Surrogate-model predictions

At the ML-r²SCAN+rVV10 level, Li(110) on Ta2O5(111) (B-type pentoxide structure) (remark: this method failed a lab check: a work of adhesion's change between two substrates) shows a work of separation of 1.9 J/m². According to ML-r²SCAN+rVV10, P63/mmc PtSb(10-11) on P21/c NdPO4(010) (remark: this method failed a lab check: work of separation) has a work of separation of 0.5 J/m². According to ML-r²SCAN+rVV10, P63/mmc Cd(0001) on Fm-3m SrCl2(110) (remark: this method failed a lab check: work of separation) has a work of separation of 0.3 J/m². At the ML-r²SCAN+rVV10 level, Pt(111) on Sr-ended SrVO3(001) (cubic perovskite structure) (remark: this method has passed no lab check, and failed one on pairs that react) shows a work of separation of 1.6 J/m². According to ML-r²SCAN+rVV10, orthorhombic Pd$_7$Se$_4$(110) covered by tetragonal In(001) has a work of separation of 2.1 J/m². According to ML-r²SCAN+rVV10, cubic ScNi$_2$(100) covered by hexagonal VP(10-10) has a work of separation of 3.3 J/m². At the ML-r²SCAN+rVV10 level, tetragonal WSi$_2$(110) covered by cubic MgAg(111) shows a work of separation of 2.5 J/m². At the ML-r²SCAN+rVV10 level, the Al(111)/MoO$_3$(100) interface (remark: this method failed a lab check: a work of adhesion's change between two substrates) shows a work of separation of 2.3 J/m². According to ML-r²SCAN+rVV10, orthorhombic Nb$_3$B$_4$(101) covered by cubic Co(110) has a work of separation of 4.5 J/m². According to ML-r²SCAN+rVV10, trigonal SrMg$_2$Bi$_2$(0001) covered by hexagonal WS$_2$(0001) has a work of separation of 0.4 J/m². At the ML-r²SCAN+rVV10 level, cubic HfB$_{12}$(110) covered by cubic Ta(110) shows a work of separation of 5.8 J/m². At the ML-r²SCAN+rVV10 level, trigonal TiTe$_2$(0001) covered by monoclinic HfTe$_3$(001) shows a work of separation of 0.3 J/m².